Output of a DFT surrogate (not first-principles results).

[ML-r2SCAN meta-GGA] amorphous Te64Si24Ge12 oxide (remark: a learned potential made the glass): static relative permittivity = 13.9
[ML-r2SCAN meta-GGA] Lu3Cr3CN4 in Pmmm, orthorhombic: plasma frequency = 2.10 eV
[ML-r2SCAN and r2SCAN+rVV10] Ga2GeSe in I-42d: static k value = 15.6
[ML-HSE06 + SOC] In0.875Ga0.125As/MgS0.1875Se0.8125 interface, coherently strained to (001)-oriented GaSb (remark: this method failed a lab check): valence band offset Ev(first layer) − Ev(second layer) = 1.70 eV
[ML-r2SCAN meta-GGA] TiCr4O4 in R-3m, rhombohedral: estimated energy band gap = 0.00 eV
[ML-r2SCAN+rVV10 with HSE06 band edges] P-3m1 Ho2O2Se(01-11) on R3m BaTiO3(11-20) (remark: 4f levels left out): valence band offset Ev(film) − Ev(substrate) = 2.53 eV
[ML-r2SCAN meta-GGA] Nb2SnB in P6_3/mmc, hexagonal: bulk resistivity at room temperature = 20.2 μΩ-cm
[ML-r2SCAN with HSE06 band edges] Ca2CdTeO6 in P21/c, Cd on Te's site, in the growth that favours it most (remark: further charges may be stable): defect formation energy with EF halfway between the VBM and CBM = 5.59 eV
[ML-HSE06 hybrid DFT] GeAl2Te4 in R-3m, rhombohedral, aluminum monovacancy (remark: further charges may be stable): acceptor ionization energy (0/-) = 0.08 eV
[ML-r2SCAN+rVV10 with HSE06 band edges] Fm-3m YSb(100) on P-3m1 La2O3(0001) (remark: this method failed a lab check): n-SBH = 1.80 eV
[ML-r2SCAN+rVV10] B2AsN (110) in Pmc2_1, orthorhombic: surface formation energy = 1.33 J m⁻²
[ML-r2SCAN meta-GGA] SrPdPtGe2 in I-4m2, tetragonal: ΔHf = -0.76 eV per atom
[ML-r2SCAN meta-GGA] Ta5V (120) in Cmmm, orthorhombic: surface formation energy = 2.71 J m⁻²
[ML-r2SCAN+rVV10] HoTe2O5Cl in P-1, triclinic: ΔHf = -2.01 eV per atom
[ML-r2SCAN meta-GGA] SnGe2O6 (11-1) in C2/c, monoclinic, from the bulk band edges: ionization energy = 8.88 eV
[ML-r2SCAN with hybrid band edges] amorphous Sc0.8Er0.2O1.5 on a GaN substrate (remark: a learned potential made the glass; this method failed a lab check; 4f levels left out): conduction band offset (CBO, the insulator minus the semiconductor) = 1.64 eV
[ML-HSE06 hybrid DFT] aluminum antimonide in F-43m, cubic, germanium on the antimony site (remark: further charges may be stable): acceptor ionization energy (0/-) = 0.11 eV
[ML-HSE06 hybrid DFT] AgGaTe2 in I-42d, Mg on Ga's site (remark: further charges may be stable): acceptor ionization energy (0/-) = 0.03 eV
[ML-r2SCAN+rVV10] Cr6Sb4Te2S13 (10-4) in P1, triclinic, from the bulk band edges: ionization energy = 5.32 eV
[ML-HSE06 hybrid DFT] Ag2BeSnTe4 in I-42m, tetragonal: estimated energy band gap = 0.20 eV
[ML-r2SCAN+rVV10 with HSE06 band edges] RbCuAl2Te4 in I-42m, tetragonal, tellurium self-interstitial (remark: further charges may be stable): (+/0) CTL above the VBM = 0.42 eV
[ML-HSE06 hybrid DFT] Al2GeSe in I-42d, tetragonal, magnesium on the aluminum site (remark: further charges may be stable): acceptor ionization energy (0/-) = 0.73 eV
[ML-r2SCAN meta-GGA] Rb4Zr2InGa4P in F-43m, cubic: estimated energy band gap = 0.28 eV
[ML-r2SCAN+rVV10] Rb2Tl2Te2S in C2/m, monoclinic: plasma frequency = 0.80 eV
[ML-r2SCAN+rVV10 with HSE06 band edges] Pb(111) on LiYF4(112) (scheelite structure): n-SBH = 3.74 eV
[ML-r2SCAN+rVV10] CdSiP2 in Pna21, (010) surface: surface formation energy = 0.89 J m⁻²
[ML-r2SCAN meta-GGA] Sm2Be2SnO7 in P-42_1m, tetragonal: optical permittivity ε_opt = 3.74
[ML-RPBE] Ti2CSe (10-10) in P6_3/mmc, hexagonal: RPBE adsorption energy of C = 2.93 eV
[ML-HSE06 hybrid DFT] Ni3Al4O9 in C2/m, monoclinic: estimated energy band gap = 4.70 eV
[ML-r2SCAN meta-GGA] VAl2 in Cmmm, (131) surface: surface formation energy = 1.63 J m⁻²
[ML-r2SCAN+rVV10] nickel(II) titanate in Pmma, orthorhombic, Ni_Ti + Ti_Ni antisite pair, charge: 0: formation energy of a close antisite pair = 0.88 eV
[ML-r2SCAN meta-GGA] V6AlGe in P1, triclinic: plasma frequency = 1.81 eV